Estimated by a model fitted to DFT

β-Si3N4, Mg on Si's site next to P on N's site by ML-estimated HSE06 (remark: shallow levels aren't counted) -> ε(-1/-2) measured down from the conduction band edge 2.91 eV
zircon (ZrSiO4), complex of Ga replacing an O atom and a Co interstitial by estimated HSE06 -> fixed-charge binding energy (q = -3) 0.68 eV
SiGe, ordered as zinc blende (the real alloy is random), Ca on Si's site next to interstitial F by surrogate HSE06 (remark: shallow levels aren't counted) -> thermodynamic charge transition level (-1/-2) from the valence band 0.94 eV
o-HfO2 in Pca21, interstitial hydrogen next to an extra, interstitial lithium atom by ML-estimated HSE06 (remark: shallow levels aren't counted) -> thermodynamic 0/-2 level above the valence band 5.56 eV
GaAs in F-43m, Fe_int [0], zinc-blende by estimated r2SCAN -> migration enthalpy 0.57 eV
rutile SnO2, Ta occupying one Sn site immediately neighbouring the Ti-on-Sn substitution by ML-HSE06 (remark: shallow levels aren't counted) -> thermodynamic charge transition level (+2/+1) from the valence band 0.08 eV
diamond cubic Si in Fd-3m, Te_Si-Cu_i pair by surrogate HSE06 (remark: shallow levels aren't counted) -> transition level above valence band (+1/0) 1.01 eV
bulk hexagonal BN, C_N-P_N pair by estimated HSE06 -> neutral complex dissociation energy 0.25 eV
SiO2 in P3221, +4 state of interstitial Zr atoms, α-quartz by surrogate r2SCAN -> long-range migration barrier 1.05 eV
bixbyite In2O3, Si substituting for In and the Be-on-In substitution on neighbouring sites by surrogate HSE06 -> binding energy (positive if they attract) (Be_In(+1) + Si_In(+1) → Be_In–Si_In(+2)) 0.76 eV
diamond, Au_C-Be_C pair by ML-HSE06 (remark: shallow levels aren't counted) -> ε(-1/-2) referenced to the valence band edge 3.49 eV
crystalline InGaZnO4, with Ga and Zn ordered in rows, K atom occupying a Ga site paired with a F_i interstitial by ML-estimated HSE06 (remark: shallow levels aren't counted) -> ε(0/-1) above the valence band maximum 0.85 eV
TiN in Fm-3m, Sr on Ti moving with a neighbouring V_Ti, rock-salt by surrogate r2SCAN -> activation energy for migration 3.77 eV
alpha-quartz GeO2, B_Ge-F_i complex by ML-predicted HSE06 -> energy lowering upon pairing, B_Ge(0) + F_i(+1) → B_Ge–F_i(+1) 1.4 eV
3C-SiC, P on interstitial sites in charge state 0 by ML-r2SCAN -> migration barrier 1.54 eV
monoclinic ZrO2 in P21/c, Ca_Zr-K_i pair by ML-predicted HSE06 -> binding energy associated with Ca_Zr(-2) + K_i(+1) → Ca_Zr–K_i(-1) 0.72 eV